A fitted model's guesses (not calculations):

Zn(10-10)/ML SnSe2 junction
functional: ML-r2SCAN+rVV10
unrelaxed work of separation: 0.6 J/m²

langasite-type Ca3Al3NbSi2O14
functional: ML-r2SCAN meta-GGA
remark: without LO-TO splitting
highest zone-center phonon: 1014 cm-1

(0001) Re6RuOs surface [P-3m1]
functional: ML-r2SCAN meta-GGA
surface energy: 2.9 J/m2

amorphous Ge6Sb42Te52 (at.%)
functional: ML-r2SCAN+rVV10
remark: a learned potential made the glass
Young's modulus: 22 GPa